Please note that all values here are machine-learned estimates of the indicated method's results, not actual calculations or measurements. Some random noise has been added.

Q: What is the ML-hybrid DFT (HSE06) incremental binding energy (separate cluster and interstitial minus the combined complex, all neutral) for the defect in diamond-cubic Ge (Fd-3m) made by adding an extra vanadium atom between lattice sites to a monovacancy with three Bi substituted in its first shell? A: about 1.62 eV.
ML-DFT (r2SCAN) | one S atom in place of a host Ge atom located at the Ge (001)/La boundary (remark: an idealized interface) | segregation energy (energy change on moving the dopant from inside the semiconductor to its most stable interface site) | about -5.97 eV
The short answer is that the ML-r2SCAN+rVV10 work of separation (relaxed, with the impurity staying on whichever surface gives the lower energy) for the Rh (001)/HfO<sub>2</sub> (100) (polar orthorhombic hafnia structure) junction incorporating P at a coverage of 0.31 ML (remark: this method failed a lab check: a work of adhesion's change between two substrates) is 0.9 J/m².
ML-r2SCAN+rVV10 | Ni (001)/In<sub>2</sub>O<sub>3</sub> (110) (bixbyite structure) with 6.9e14 atoms/cm² of N between film and substrate (remark: this method failed a lab check: a work of adhesion's change between two substrates) | work of separation after relaxation | 1.3 J/m²
Property: binding energy of the added interstitial; system: Sc at an interstitial site bound to a single As4V defect in diamond cubic Si (Fd-3m) (remark: all defects neutral); ML-hybrid DFT (HSE06) value: 2.56 eV.
When IrO<sub>2</sub> on Si (110) with Sn on the Si sublattice at the interface (remark: an idealized interface) is treated with ML-DFT (r2SCAN), the segregation energy (final minus initial energy as the dopant leaves the semiconductor interior for the best interface site) is -0.5 eV.
Q: What is the ML-DFT (r2SCAN) segregation energy (best interface site versus semiconductor bulk, negative values favour pile-up) for the Sb_Si substitutional defect at the SiGe (001) face beneath a layer of Nb (remark: an idealized interface)? A: -1.4 eV.
Within the ML-hybrid DFT (HSE06) approximation, the binding energy (positive if they attract) (between neutral defects) for Li in an interstitial position complexed with S replacing Si (Li_i–S_Si) in zincblende SiGe (ordered arrangement of the alloy atoms) takes the value 0.71 eV.
ML-DFT (r2SCAN) predicts the relaxed work of separation for Nb (110) deposited over 10.9 atoms of B per square nanometre on Nb<sub>2</sub>O<sub>5</sub> (111) (B-type pentoxide type) (remark: not checked against measurements) to be 0.9 J/m².
